Ge3 Li2 Na4 O9 in Imm2, No. 44 was studied in ML-r²SCAN, where its vibrational free energy (100 K) equals 66.3 meV/atom.
Hf6Rh7Al16 in Fm-3m was studied in ML-r²SCAN, where its vibrational free energy (100 K) equals 37.8 meV/atom.
Hf1 O4 Pb1 in P-1, No. 2 was studied in ML-r²SCAN, where its vibrational free energy (100 K) equals 58.4 meV/atom.
Within ML-r²SCAN, ZnCuGe2O6 in F222 is found to have a vibrational free energy (100 K) of 69.8 meV/atom.
Ca2ZrTiO6 in P21/c was studied in ML-r²SCAN, where its vibrational free energy (100 K) equals 61.0 meV/atom.
Within ML-r²SCAN, Cu1 O8 P2 Zn2 in P-1, No. 2 is found to have a vibrational free energy (100 K) of 85.1 meV/atom.
CsScSiO4 in Pnma was studied in ML-r2SCAN+U, where its vibrational free energy (100 K) equals 71.1 meV/atom.
Mg1 O5 Zr2 in Cmcm, No. 63 was studied in ML-r²SCAN, where its vibrational free energy (100 K) equals 66.8 meV/atom.
Within ML-r²SCAN, Ba1 Ir3 in R-3m, No. 166 is found to have a vibrational free energy (100 K) of 12.3 meV/atom.
Within ML-r²SCAN, BaLa2NiO5 in P4/mbm is found to have a vibrational free energy (100 K) of 43.9 meV/atom.
Al1 F3 in Im-3, No. 204 was studied in ML-r²SCAN, where its vibrational free energy (100 K) equals 71.0 meV/atom.
Within ML-r2SCAN+rVV10, Ba1 S3 Zr1 in P-1, No. 2 is found to have a vibrational free energy (100 K) of 26.6 meV/atom.
Within ML-r²SCAN, Li2HfIn in F-43m is found to have a vibrational free energy (100 K) of 34.2 meV/atom.
Fe1 Hf1 O11 Pb5 Rh1 in P1, No. 1 was studied in ML-r²SCAN, where its vibrational free energy (100 K) equals 46.1 meV/atom.
Within ML-r²SCAN, In1 O6 Sn1 Sr2 in P21/c, No. 14 is found to have a vibrational free energy (100 K) of 47.2 meV/atom.
F6 Na1 Sb1 in Fm-3m, No. 225 was studied in ML-r²SCAN, where its vibrational free energy (100 K) equals 47.8 meV/atom.
Within ML-r²SCAN, Ag2BeSiS4 in I-42m is found to have a vibrational free energy (100 K) of 42.3 meV/atom.
LiZr2(AsO4)3 in R-3c was studied in ML-r²SCAN, where its vibrational free energy (100 K) equals 70.9 meV/atom.
Ca1 O20 P7 Rh1 in C2/c, No. 15 was studied in ML-r²SCAN, where its vibrational free energy (100 K) equals 99.1 meV/atom.
YCu2In in Fm-3m was studied in ML-r²SCAN, where its vibrational free energy (100 K) equals 15.6 meV/atom.
Within ML-r²SCAN, C4 Hf1 Ti3 in Pm-3m, No. 221 is found to have a vibrational free energy (100 K) of 76.8 meV/atom.
Within ML-r2SCAN+rVV10, Cs24 S16 Si1 Sn7 in R-3c, No. 167 is found to have a vibrational free energy (100 K) of 7.4 meV/atom.
Within ML-r2SCAN+rVV10, ZnGa2Te4 in I-4 is found to have a vibrational free energy (100 K) of 16.3 meV/atom.
Within ML-r²SCAN, Fe1 O4 V1 in I41/a, No. 88 is found to have a vibrational free energy (100 K) of 72.9 meV/atom.
As3 B2 Cu2 S1 in C2, No. 5 was studied in ML-r²SCAN, where its vibrational free energy (100 K) equals 49.9 meV/atom.
RbCd(NO2)3 in R3 was studied in ML-r²SCAN, where its vibrational free energy (100 K) equals 78.3 meV/atom.
In1 Li1 O2 in R-3m, No. 166 was studied in ML-r²SCAN, where its vibrational free energy (100 K) equals 56.1 meV/atom.
Within ML-r2SCAN+rVV10, Cs6 Mo2 Se12 W1 in P-1, No. 2 is found to have a vibrational free energy (100 K) of 10.5 meV/atom.
Within ML-r²SCAN, Gd4 La2 O27 W6 in Ama2, No. 40 is found to have a vibrational free energy (100 K) of 64.8 meV/atom.
K2Na9CoSe4O15 in Pnnm was studied in ML-r²SCAN, where its vibrational free energy (100 K) equals 52.6 meV/atom.
Ag1 In1 Si1 Te4 in I-4, No. 82 was studied in ML-r2SCAN+rVV10, where its vibrational free energy (100 K) equals 15.5 meV/atom.
Within ML-r²SCAN, B6 Ba7 O18 Sn1 in R-3, No. 148 is found to have a vibrational free energy (100 K) of 80.3 meV/atom.